Surrogate-model predictions

| Crystal | Method | Remark | Result |
|---|---|---|---|
| Pca21 HfO2 (100) deposited on P63mc MgTe (10-10) | ML-r²SCAN+rVV10 | - | work of interfacial separation 0.5 J/m2 |
| Fm-3m HfC (100) deposited on Fm-3m YSe (100) | ML-r²SCAN+rVV10 | - | work of interfacial separation 1.1 J/m2 |
| Li(110) on LiTaO3(10−10) (lithium niobate structure) | ML-r²SCAN+rVV10 | this method failed a lab check: a work of adhesion's change between two substrates | work of separation (WoS) 1.5 J/m2 |
| Fm-3m ScSb (100) deposited on P-3m1 MgAl2C2 (0001) | ML-r²SCAN+rVV10 | this method failed a lab check: work of separation | work of interfacial separation 1 J/m2 |
| I41/amd Sn(101) on F-43m GaSb(110) | ML-r²SCAN+rVV10 | this method failed a lab check: work of separation | work of interfacial separation 0.8 J/m2 |
| I4/mcm Co2B(101) on P-3m1 BaMg2Bi2(10-11) | ML-r²SCAN+rVV10 | this method failed a lab check: work of separation | work of interfacial separation 1.5 J/m2 |
| R-3m CuAlO2(01-12) on Pa-3 RuS2(100) | ML-r²SCAN+rVV10 | - | work of interfacial separation 0.9 J/m2 |
| P42/mnm IrO2 (101) deposited on P63/mmc Nb2GaC (0001) | ML-r²SCAN+rVV10 | - | work of interfacial separation 5.7 J/m2 |
| Fd-3m NdPt2(100) on Pnma Cr3C2(001) | ML-r²SCAN+rVV10 | - | work of interfacial separation 3.9 J/m2 |
| P42/n Zr3Ge (100) deposited on P4/nmm PaAs2 (001) | ML-r²SCAN+rVV10 | - | work of interfacial separation 2.5 J/m2 |
| P-3m1 CaMg2Bi2 (0001) deposited on Pnna BiTaO4 (010) | ML-r²SCAN+rVV10 | - | work of interfacial separation 1.1 J/m2 |
| P4/mbm Nb3B2 (100) deposited on I-42d AgGaS2 (110) | ML-r²SCAN+rVV10 | this method failed a lab check: work of separation | work of interfacial separation 2.6 J/m2 |
| Fm-3m ScAs (100) deposited on I4/mcm Hf2Ge (112) | ML-r²SCAN+rVV10 | - | work of interfacial separation 1.8 J/m2 |
| C2/m NbAs2 (10-1) deposited on I-4 BAsO4 (100) | ML-r²SCAN+rVV10 | this method failed a lab check: work of separation | work of interfacial separation 0.4 J/m2 |
| P4/mmm FePt (101) deposited on P-3m1 Mg3Sb2 (01-11) | ML-r²SCAN+rVV10 | this method failed a lab check: work of separation | work of interfacial separation 1.7 J/m2 |
| Zr (0001) on a BeAl2O4 (100) substrate | ML-r²SCAN+rVV10 | this method failed a lab check: a work of adhesion's change between two substrates | work of separation (WoS) 2.3 J/m2 |
| P63/mmc V2AlC (0001) deposited on Pm-3m LaPb3 (111) | ML-r²SCAN+rVV10 | - | work of interfacial separation 2.9 J/m2 |
| P21/c Pd7Se2 (001) deposited on P4/mmm CoPt (100) | ML-r²SCAN+rVV10 | - | work of interfacial separation 3.3 J/m2 |
| R-3m PdCoO2 (0001) deposited on P-3m1 CaMg2Sb2 (0001) | ML-r²SCAN+rVV10 | this method failed a lab check: work of separation | work of interfacial separation 2.8 J/m2 |
| P42/mnm RuO2 (110) deposited on C2/m Ca3V2O8 (100) | ML-r²SCAN+rVV10 | this method failed a lab check: work of separation | work of interfacial separation 0.8 J/m2 |
| Cu (111) on a SrO (001) substrate | ML-r²SCAN+rVV10 | this method failed a lab check: a work of adhesion's change between two substrates | work of separation (WoS) 0.9 J/m2 |
| I4/mcm V5Si3 (101) deposited on Cmc21 Si2N2O (110) | ML-r²SCAN+rVV10 | this method failed a lab check: work of separation | work of interfacial separation 2.7 J/m2 |
| Fm-3m Pd (111) deposited on Pmn21 Cu2MgSiS4 (010) | ML-r²SCAN+rVV10 | this method failed a lab check: work of separation | work of interfacial separation 1.4 J/m2 |
| P63/mmc Zr(10-11) on I4/m Ba2CaWO6(112) | ML-r²SCAN+rVV10 | this method failed a lab check: work of separation | work of interfacial separation 2.5 J/m2 |